Approximate values: calculated results with some random noise added.

What does approximate r²SCAN (VASP, unrelaxed) give for the segregation energy from the bulk of wide sample 3 of an amorphous Ti0.50(Si,Ge)0.50 contact to Si0.5Ge0.5 with P inserted in a void within the film (site 1, next to 1 Ti, 3 Ge and 3 Si)? 1.7 eV.
Evaluating the segregation energy from the bulk for As_Ge in the amorphous layer of the a-Ti0.50(Si,Ge)0.50/Si0.5Ge0.5 contact (sample 11, site 3, neighbors: 1 Ti + 3 Ge) with approximate HSE06 (Ansatz, unrelaxed) gives about -1.06 eV.
Checked the approximate HSE06+SOC segregation energy from the bulk for Al for Si in plane 1 (site 1, with 1 Ge and 3 Si as neighbours) at a contact of amorphous Ti0.33(Si,Ge)0.67 on Si0.5Ge0.5, sample 3 and got about -0.69 eV.
Approximate r²SCAN (Ansatz, on VASP's structure, k points: 3) puts the segregation energy from the bulk for substitutional As on Si site 11, coordinated by 4 Ti and 3 Si, on the film side of the interface between Si and amorphous Ti0.50Si0.50 (wide sample 5) at -0.38 eV.
Modelling Sn for Si in the film (site 8, with 8 Ti and 1 Si as neighbours) at a contact of amorphous Ti0.62Si0.38 on Si, sample 2 with approximate HSE06+SOC, one finds that the segregation energy from the bulk is about 0.76 eV.
Note that the approximate r²SCAN (VASP, relaxed) segregation energy from the bulk for the P-doped a-Ti0.50(Si,Ge)0.50/Si0.5Ge0.5 contact (sample 4, dopant on Ge site 3 of the film, next to 4 Ti, 2 Ge and 1 Si) is about -1.3 eV.
Based on approximate HSE06 (VASP, unrelaxed), the segregation energy from the bulk for S for Si in plane 5 (site 3, with 1 Ge and 3 Si as neighbours) at a contact of amorphous Ti0.50(Si,Ge)0.50 on Si0.5Ge0.5, wide sample 3 is estimated at about -0.71 eV.
Checked the approximate HSE06+SOC segregation energy from the bulk for substitutional S at the Ge site with 5 Ti and 1 Ge neighbours (site 15) on the amorphous side of the a-Ti0.50(Si,Ge)0.50/Si0.5Ge0.5 interface (wide sample 7) and got about -3.36 eV.
For the segregation energy from the bulk of the Sb dopant occupying Si site 4 in plane 2 of an amorphous Ti0.50Si0.50 contact to Si (1 Ti and 4 Si nearest neighbors, sample 15), approximate r²SCAN (VASP, relaxed) yields about -0.48 eV.
In approximate HSE06+SOC, the segregation energy from the bulk associated with As_i in the a-Ti0.50Si0.50 layer of a contact to Si (site 3, coordination 1 Ti + 6 Si, wide sample #2) is about -1.1 eV.
Next is B for Si in plane 4 (site 2, with 4 Si as neighbours) at a contact of amorphous Ti0.50Si0.50 on Si, sample 10, where approximate r²SCAN (Ansatz, on VASP's structure) puts the segregation energy from the bulk at about -0.3 eV.
